Surrogate-model predictions

With ML-HSE06, we obtain for a Nᵢ-Li_{Ga} pair in β-gallium oxide in C2/m (remark: shallow levels aren't counted) a (-2/-3) defect level above the top of the valence band of 3.92 eV.
With ML-HSE06, we obtain for a Re_{Si}-Ge_{Si} pair in alpha-quartz silica (remark: shallow levels aren't counted) a (-1/-2) defect level above the top of the valence band of 7.68 eV.